ML-HSE06 hybrid DFT predicts that ZrNb<sub>4</sub>GaO<sub>14</sub> [#1] has an estimated E<sub>g</sub> of 1.78 eV.
ML-HSE06 hybrid DFT predicts that ZnV4O11 [C2/m] has an estimated E<sub>g</sub> of 3.21 eV.